ML estimates for possibly hypothetical materials.

[ML-r²SCAN] LaCaScS4 (Imma, orthorhombic): cohesive energy = 5.38 eV/atom
[ML-r²SCAN] Ir5Pd (Cmmm, orthorhombic): localised surface plasmon Q factor (−ε_1/ε_2) for 633 nm light = 0.84